Estimated by a model fitted to DFT

fluorite-type CoSi2, vacancy-assisted Pd on Si sites (with V_Si) by ML-predicted r2SCAN → migration barrier 1.8 eV
Ga2O3 (C2/m), hydrogen migration by the interstitial mechanism, β-phase, charge -1 by ML-HSE06 → migration barrier 0.96 eV